Surrogate-model predictions for possibly hypothetical materials (not simulated directly).

[ML-r2SCAN] CaNd2O4 (Fd-3m), at 300 K: median vg (heat carriers) = 2.73 km/s
[ML-r2SCAN] F2OSn (C2/c), at 300 K: median vg (heat carriers) = 2.77 km/s
[ML-r2SCAN] BaS9TeW2 (P2_1), at 300 K: median vg (heat carriers) = 1.50 km/s
[ML-r2SCAN] Cu2GeSe4Sn (I-42m), at 300 K: median vg (heat carriers) = 1.63 km/s
[ML-r²SCAN+rVV10] SnTe2S6 (C2/m), at 300 K: median vg (heat carriers) = 2.44 km/s
[ML-r2SCAN] NbIBrCl2 (Immm), at 300 K: median vg (heat carriers) = 1.80 km/s
[ML-r²SCAN+rVV10] Ag2GaAlSe4 (I-4), at 300 K: median vg (heat carriers) = 1.32 km/s
[ML-r2SCAN] AsBiNiO5 (P-1), at 300 K: median vg (heat carriers) = 2.35 km/s
[ML-r²SCAN+rVV10] Ba3Ga2Te6 (C2/c), at 300 K: median vg (heat carriers) = 1.39 km/s
[ML-r²SCAN+rVV10] CsPrSe2 (R-3m), at 300 K: median vg (heat carriers) = 1.62 km/s
[ML-r²SCAN+rVV10] Al4N2Te2S (P-1), at 300 K: median vg (heat carriers) = 2.74 km/s
[ML-r2SCAN] O8RaRe2 (P-3m1), at 300 K: median vg (heat carriers) = 1.49 km/s
[ML-r²SCAN+rVV10] Au2GeSe4Sr (I222), at 300 K: median vg (heat carriers) = 1.23 km/s
[ML-r²SCAN+rVV10] BeGeRb2S4 (I-4), at 300 K: median vg (heat carriers) = 1.98 km/s
[ML-r2SCAN] Al2Na2S3Te (C2), at 300 K: median vg (heat carriers) = 2.10 km/s
[ML-r2SCAN] BrF12Li2NaSi (P321), at 300 K: median vg (heat carriers) = 2.13 km/s
[ML-r2SCAN] Li2Mo2O7 (P2/c), at 300 K: median vg (heat carriers) = 2.51 km/s
[ML-r2SCAN] SrMgSi2N4 (I-4), at 300 K: median vg (heat carriers) = 4.29 km/s
[ML-r2SCAN] Gd2NbO8V (Pmn2_1), at 300 K: median vg (heat carriers) = 2.56 km/s
[ML-r²SCAN+rVV10] Cu2HgSe3SnTe (F-43m), at 300 K: median vg (heat carriers) = 1.63 km/s
[ML-r²SCAN+rVV10] YBiS3 (P21/m), at 300 K: median vg (heat carriers) = 1.92 km/s
[ML-r²SCAN+rVV10] Ge2InKS2Se3 (P1), at 300 K: median vg (heat carriers) = 1.58 km/s
[ML-r2SCAN] neodymium niobate (C2/c), at 300 K: median vg (heat carriers) = 2.89 km/s
[ML-r2SCAN] ordered Ba2Si0.75Ge0.25 (P-6m2), at 300 K: median vg (heat carriers) = 1.41 km/s